Machine-learning estimates, not calculations

Calculations on a film of LuPO₄(100) on MgBr₂(0001) with ML-r2SCAN+rVV10 yield a work of separation of 0.22 J/m^2.